Surrogate-model predictions

Within ML-estimated r²SCAN+rVV10, R$\bar{3}$m NaInSe$_{2}$(10$\bar{1}$4) with an I4/mcm Pt$_{3}$Ge(112) overlayer (remark: this method failed a lab check: work of separation) is found to have an ideal work of separation of 1.2 J/m².
Pnma SrY$_{2}$O$_{4}$(100) with a R$\bar{3}$m MgAl$_{2}$Se$_{4}$(0001) overlayer was studied in ML-estimated r²SCAN+rVV10, where its ideal work of separation equals 0.3 J/m².
Pnma GeSe(100) with a Fm$\bar{3}$m LaBi(100) overlayer was studied in ML-estimated r²SCAN+rVV10 (remark: this method failed a lab check: work of separation), where its ideal work of separation equals 0.7 J/m².
Within ML-estimated r²SCAN+rVV10, I4/mmm OsAl$_{2}$(101) with a Pnma GeSe(100) overlayer is found to have an ideal work of separation of 1.8 J/m².